Properties predicted by machine learning for materials that may not exist

ML-r2SCAN run on a-Se-Ge-Hf (23 at.% Ge and 17 at.% Hf, balance Se) (remark: a learned potential made the glass) finished: static relative permittivity ε_r = 13.3